a dimolybdenum nitride contact to 6H-SiC(0001) was studied in ML-r²SCAN with HSE06 band edges (remark: this method failed a lab check), where its φBn equals 1.19 eV.
Within ML-r²SCAN with HSE06 band edges, ErS on Si(111), with segregated Al (remark: this method failed a lab check; 4f levels left out) is found to have a φBn of 0.62 eV.
a Zr₂Rh contact to gallium nitride (101̄0) was studied in ML-r²SCAN with HSE06 band edges (remark: this method failed a lab check), where its φBn equals 0.76 eV.
a Ta₂Co contact to silicon(111) was studied in ML-r²SCAN with HSE06 band edges (remark: this method failed a lab check), where its φBn equals 0.52 eV.